1. NiGeRuO5 (Pnma): ML-r2SCAN+U elastic shear modulus 64 GPa